compound & symmetry & method & n(0) \\
\hline
Tl2ZrH2Br4 & C2/m & ML-r²SCAN+rVV10 shifted to the HSE06 gap & 2.23 \\